* UCdSrO<sub>5</sub> (space group C2/c, #15): ML-r2SCAN shifted to the HSE06 gap+SOC Abbe value 27